Machine-learning estimates, not calculations

wurtzite GaN (P63mc), Mn_Ga substitution paired with manganese replacing a gallium atom by ML-predicted HSE06 → pair binding energy at total charge -1 0.46 eV
bixbyite In2O3, La_In-Sn_In complex by surrogate HSE06 → reaction energy gain for La_In(+1) + Sn_In(+1) → La_In–Sn_In(+2) -0.14 eV